{"formula": "Hf2CrGe2", "sg": "P4/mbm", "xc": "ML-DFT-r2SCAN", "max. atomic-sphere spin moment ms [Bohr magnetons]": 2.77}
{"formula": "Na2GaInP4", "sg": "I-42m", "xc": "ML-DFT-r2SCAN", "F_vib including zero-point energy at 50 K [meV atom⁻¹]": 36.4}